Values estimated by a neural network for real and hypothetical materials (not first-principles results)

Calculations on a W2V3O12(111) slab (Pbcn, No. 60) with ML-DFT-r2SCAN yield a surface formation energy of 0.66 J m⁻².

Calculations on an InMg2N(012) slab (Pmmn, No. 59) with ML-DFT-r2SCAN yield an electron work function of 3.61 eV.

Calculations on Sb(0001) in contact with Al2O3(0001) (corundum structure) with ML-r2SCAN+rVV10 with HSE06 band edges yield an electron barrier height of 5.50 eV.

Calculations on the point defect N_{Ga} in CuCoGa4S8 (C2/m, No. 12) with ML-DFT-HSE06 (remark: further charges may be stable) yield a (0/−1) level relative to the valence band maximum of 0.80 eV.